The ML-estimated T_m of Sn₄TeH₆ lies near 408 kelvin. The ML-estimated thermal conductivity λ of In₄BaSe₇ lies near 0.57 W/(m K). The ML-estimated energy gap of Re₀.₄Mo₀.₆C₅BrO₅ lies near 2.59 eV. The ML-estimated linear thermal expansivity of Ti₃Si₀.₆₅Ge₀.₃₅C₂ lies near 12 ppm/K. The ML-estimated energy gap of CsGaW2O8 lies near 4.80 eV. The ML-estimated a lattice parameter of La6Ni6As3.91P13.09 (I-43m) lies near 9.70 Å. The ML-estimated T_m of Cs2Se lies near 898 kelvin. The ML-estimated energy gap of Tc₂MnGdAsO₈ lies near 1.07 eV.